Machine-learning estimates, not calculations

film of cubic YMg(110) on hexagonal TaSi2(10-10) | ML-r2SCAN+rVV10 | work of separation W_sep 2.86 J/m^2
film of hexagonal YB2(10-11) on trigonal AgScSe2(10-12) | ML-r2SCAN+rVV10 (remark: this method failed a lab check: work of separation) | work of separation W_sep 1.35 J/m^2
film of CrB-type NiB(010) on palmierite-type Ba3V2O8(0001) | ML-r2SCAN+rVV10 (remark: this method failed a lab check: work of separation) | work of separation W_sep 0.41 J/m^2
I4/mcm Ta2Si(112) on Cmcm TaB(001) | ML-r2SCAN+rVV10 | work of separation W_sep 5.04 J/m^2